| Crystal | Functional | Remark | Predicted Tauc optical gap [eV] |
|---|---|---|---|
| amorphous In36Sn31Ge17Zn16 oxide | ML-r²SCAN with HSE06's shift | a learned potential made the glass; this method failed a lab check | 2.35 |